ML-r²SCAN predicts that the Ti(La) alloy at 400 K has a free energy of segregation to grain boundaries of -0.48 eV. ML-r²SCAN gives the Al(As) alloy at 650 K a free energy of segregation to grain boundaries of -0.48 eV. ML-r²SCAN gives Hf in Au at 650 K a free energy of segregation to grain boundaries of -0.17 eV. ML-r²SCAN gives V in Al at 700 K a free energy of segregation to grain boundaries of -0.22 eV. ML-r²SCAN predicts that the Cu(Cr) alloy at 650 K has a free energy of segregation to grain boundaries of -0.30 eV. ML-r²SCAN predicts that Tl in Pt at 600 K has a free energy of segregation to grain boundaries of -0.45 eV. ML-r²SCAN gives Au in Cu at 650 K a free energy of segregation to grain boundaries of -0.33 eV. ML-r²SCAN predicts that the Al(Ca) alloy at 450 K has a free energy of segregation to grain boundaries of -1.12 eV.